A fitted model's guesses for known or invented materials.

ML-r2SCAN meta-GGA run on Be4B on Si(111), with segregated Ga finished: interfacial energy γ = 1.07 J/m2
ML-HSE06 + spin-orbit coupling run on Si0.84375Ge0.15625/Si0.875Ge0.125 interface on a (110) Si0.93Ge0.07 substrate (remark: this method failed a lab check) finished: electron barrier from Si0.84375Ge0.15625 into Si0.875Ge0.125 = -0.01 eV
ML-r2SCAN meta-GGA run on Co2N (I4/mcm, no. 140), neutral vacancy on the N sublattice, N-rich finished: ΔEf = 0.25 eV
ML-r2SCAN meta-GGA run on Sn3Co4Hf (P4/mmm, no. 123) finished: modulus of rigidity = 72 GPa
ML-r2SCAN meta-GGA run on PdCo2Hf3 (112) surface (P4/mmm, no. 123) finished: E_vac − EF = 3.91 eV
ML-r2SCAN+rVV10 run on PrCsS2 (P63/mmc, no. 194) (remark: without LO-TO splitting) finished: highest Γ-point phonon frequency = 271 cm-1
ML-r2SCAN+rVV10 with HSE06 band edges run on SrYCuSe3 (Cmcm), La on Sr's site, in the growth that favours it most (remark: further charges may be stable) finished: formation energy for EF in the middle of the band gap = 0.23 eV
ML-r2SCAN+rVV10 run on PuLiRbSe3 (Cmcm, no. 63) finished: effective mass of holes = 1.86 m0
ML-r2SCAN meta-GGA run on BeSi3 gate electrode on a-HfO2, with 2 interfacial O atoms per nm² (remark: a learned potential made the glass) finished: unrelaxed work of separation = 3.13 J/m2
ML-r2SCAN+rVV10 with HSE06 band edges run on NbAs2 (20-1) (C2/m)/LaCuO2 (01-12) (R-3m), coincidence cell 2 (remark: this method failed a lab check) finished: n-SBH = 1.86 eV
ML-r2SCAN meta-GGA run on a-Ti-Zr-Ta-O (cation ratio Ti:Zr:Ta = 58:30:12) (remark: a learned potential made the glass) finished: zero-frequency dielectric constant = 26.8
ML-r2SCAN meta-GGA run on amorphous tungsten-zirconium-niobium alloy (59 at.% W, 34 at.% Zr and 7 at.% Nb) (remark: a learned potential made the glass) finished: formation energy per atom = 0.30 eV atom⁻¹